To the reader: each result here is what a machine-learned model estimates the named functional would give, not a calculation or measurement. Some random noise has been added.

Within ML-HSE06, the binding energy (positive if they attract) (between neutral defects) for an O(i)-P(S) pair in zinc-blende ZnS comes to 2.0 eV.
Applied to the (C(Te) + Pd(i)) complex in zincblende CdTe, ML-HSE06 gives the binding energy (positive if they attract) (between neutral defects) as about 1.34 eV.
The ML-HSE06 number for the binding energy (positive if they attract) (between neutral defects) of the Scᵢ–Mo_Hf center in HfSiO₄ (#141) is 6.1 eV.
Density functional theory with ML-HSE06 puts the binding energy (positive if they attract) (between neutral defects) for the F–Mo complex (Fᵢ–Moᵢ) in ZnO at 3.8 eV.
For one B atom in place of a host Te atom and one As atom in place of a host Mo atom on neighbouring sites in single-layer MoTe2, ML-HSE06 gives the pair binding energy (neutral charge states, negative if unbound) as 0.9 eV.
The short answer is that the ML-HSE06 association energy (isolated defects minus complex) for neutral defects for a vacancy on the gallium sublattice next to niobium substituting for gallium in GaAs (gallium arsenide) is 1.9 eV.
Going by ML-HSE06, the binding energy of the complex (> 0 is attractive) for neutral pair from neutral constituents for F on O's site next to interstitial Mn in rutile SnO2 (P42/mnm) should be about -0.3 eV.
We consider the Ptᵢ–V(P) complex in GaP, for which the ML-HSE06 association energy (neutral defects, positive means attraction) is about 3.87 eV.
For the binding energy (positive if they attract) (between neutral defects) of the (Zn_W + Ru_i) complex in 2H-WSe2, ML-HSE06 yields 3.25 eV.
Using ML-HSE06, we find that the Eb (energy released on pairing) for neutral pair from neutral constituents for the As_{Zn}-As_{Zn} complex in ZnO is 1.7 eV.
According to ML-HSE06, the binding energy E_b (neutral pair from neutral constituents, energy cost of separating the pair) for N on O's site next to interstitial W in tetragonal SrTiO3 (I4/mcm) equals about 3.42 eV.
If you need the binding energy (neutral pair from neutral constituents, energy cost of separating the pair) for the V_Hf–N_O complex in ordered Hf0.5Zr0.5O2 (Pc, no. 7, compositionally ordered alloy), ML-HSE06 gives 2.7 eV.
Entry for the Si-Ag pair (Si_{Sc}–Ag_{i}) in C-type scandium(III) oxide: ML-HSE06 pair binding energy (energy released on pairing) for neutral defects = 0.5 eV.
We report the ML-HSE06 pairing energy (positive if bound) for neutral defects for a vacancy of Y next to Nb on Y's site in cubic Y2O3 (Ia-3) as 5.9 eV.
For Te on O's site next to interstitial Hf in alpha-SnO (P4/nmm), the binding energy (> 0 is attractive) for neutral pair from neutral constituents expected from ML-HSE06 is about -0.1 eV.
Going by ML-HSE06, the binding energy Eb for neutral defects (energy released on pairing) for P on O's site next to Se on O's site in wurtzite ZnO (P63mc) should be -0.5 eV.
Modelling the Br-Ru pair (Br(O)–Ru(Ge)) in rutile germania with ML-HSE06, one finds that the binding energy of the complex (neutral pair from neutral constituents, positive means attraction) is 3.1 eV.
